Calculated results with some random noise added

Compound, Symmetry, System, Functional, Long-range migration barrier (along [0 1 0]) [eV]
β-Ga2O3, -, substitutional N on the O sublattice diffusing with a O vacancy [+1], approximate HSE06, 2.36
InGaZnO4, P2/m, "interstitial B diffusion, ordered crystalline, charge +3", approximate r2SCAN, 1.57